Learned estimates of DFT results (not calculations):

Within ML-hybrid DFT (HSE06), the (001) surface of GaZrO4 (C2/m) (from the bulk band edges) is found to have an ionisation energy of 7.80 eV.
Within ML-HSE06 with spin–orbit coupling, the Si₁₋ₓGeₓ (x = 0.71875)/Si₁₋ₓGeₓ (x = 0.3125) heterojunction, (001) orientation, at the in-plane lattice constant of Si₀.₇₅Ge₀.₂₅ (remark: this method failed a lab check) is found to have a barrier height for electrons going from Si₀.₂₈₁₂₅Ge₀.₇₁₈₇₅ to Si₀.₆₈₇₅Ge₀.₃₁₂₅ of -0.17 eV.
Within ML-DFT (r2SCAN), the (10-1) surface of K2AsTe3 (P21/c) is found to have an ionisation energy of 4.24 eV.
Within ML-r2SCAN with HSE06's shift, glassy AlHfON (31.6 at.% Al, 11.7 at.% Hf, 28.3 at.% O and 28.3 at.% N) (remark: a learned potential made the glass; this method failed a lab check) is found to have an estimated Tauc bandgap E_g of 3.96 eV.
Ba4Sn11InO16 (P-1) was studied in ML-DFT (r2SCAN), where its bulk modulus B equals 32.1 GPa.
LaPO₄(001) with a Rh(001) overlayer was studied in ML-r2SCAN+rVV10 with HSE06 band edges, where its n-type barrier height equals 3.69 eV.
Pd₇Se(331) surface (Fm3̄m) was studied in ML-DFT (PBEsol), where its surface energy σ equals 1.49 J/m².
Lu₂Cu₃O₇(110) surface (Pnnm) was studied in ML-DFT (r2SCAN), where its surface energy σ equals 1.04 J/m².
Within ML-DFT (PBEsol), GeSi(102) surface (Pnma) is found to have a surface energy σ of 1.26 J/m².
Within ML-DFT (r2SCAN), SrSnTiO₅ (C2/c) is found to have a static relative permittivity of 28.3.
Ra₂Cu₃O₅ (Cmmm) (temp. 300 K) was studied in ML-r2SCAN+U, where its isotopically pure κ_ph equals 4.7 W/mK.
Co2NiGa4 (I4/mmm) was studied in ML-DFT (r2SCAN), where its plasma frequency equals 4.22 eV.